Neural-network predictions for known or invented materials (not first-principles results).

ordered Ba₁.₅Ca₀.₅Ge [P2₁/m, monoclinic] / ML-PBEsol / shear modulus: 14.1 GPa